Estimates, from a fitted model

# ML-estimated thermal conductivity λ [W/m·K]; ML-estimated compression modulus [GPa]
Gd<sub>4</sub>Ti<sub>3</sub>S<sub>12</sub>: 1.0 83
Hf6Pt0.93Al6.07: 17 138
K<sub>0.3</sub>Li<sub>0.45</sub>CoO<sub>2</sub>: 4.5 74
Y<sub>2</sub>SiSe<sub>5</sub>: 1.2 56
orthorhombic BiNS (Pnma): 2.4 58
Hg0.9Mg0.1Se: 0.72 53
P21/c MgNd2HfO6: 3.2 152
Zr2Al2O7: 3.5 203